Estimated by a model fitted to DFT

- RuO2(101) grown on NdAlO3(10-11): ML-estimated r2SCAN+rVV10 (remark: this method failed a lab check: work of separation) work of separation per unit area 1.39 J m⁻²
- Fm-3m LaMg3(110) on I41md NbAs(103): ML-estimated r2SCAN+rVV10 work of separation per unit area 2.26 J m⁻²
- Be(0001) on a FeB-structured TiSi(001) substrate: ML-estimated r2SCAN+rVV10 (remark: this method has passed no lab check, and failed one on pairs that react) interface separation energy 2.46 J m⁻²
- Pnma Ca3SiO(001) on Pm-3m K3AuO(110): ML-estimated r2SCAN+rVV10 work of separation per unit area 0.95 J m⁻²
- I41md NbAs(001) on Pm-3n Nb3Au(110): ML-estimated r2SCAN+rVV10 work of separation per unit area 4.54 J m⁻²
- MoP(0001) grown on Y2C(0001): ML-estimated r2SCAN+rVV10 work of separation per unit area 3.45 J m⁻²
- Zr2Ni(101) grown on IrO2(110): ML-estimated r2SCAN+rVV10 work of separation per unit area 5.74 J m⁻²
- Nb4N5(100) grown on PdTe(10-11): ML-estimated r2SCAN+rVV10 work of separation per unit area 1.79 J m⁻²